Estimates, from a fitted model

Columns: ML-estimated bulk modulus B [gigapascals]; ML-estimated highest phonon frequency ω_max [cm⁻¹]; ML-estimated total thermal conductivity [W/(m K)]; ML-estimated shear modulus μ [GPa]; ML-estimated Debye temperature Θ_D [K]
KNi2W2NO11 | 73 1244 2.15 34.6 340
Al5FO7 [Cmce] | 191 901 10.6 105 840
Co0.86Be0.14TiO3 | 187 779 3.09 80 590
Co3Mo3S | 251 402 3.15 95 410
CaNaF3 | 57 416 3.66 31.9 460
Eu(NiP3)4 | 127 462 6.7 78 480
BaLi8TiSi4O15 | 79 1000 2.26 50.1 590
Ba2NbNO3 | 93 685 1.63 48.8 340
TaIrNi | 261 236 27.0 126 350
Fe4B2O9 | 194 1167 10.4 82 620
Sr2LiTi2IO10 | 104 868 1.18 56 460
Si2Ba2NiO7 | 96 1015 2.75 44.1 430
Ba3Nb6Ge4O26 [P-62m] | 84 992 2.10 58 420
Ru2S5 | 157 478 14.4 111 510
Ga0.45Fe0.55O2H | 150 1895 5.4 71 610
Cs12K2Fe3PtBr24 | 13.2 221 0.51 5.9 120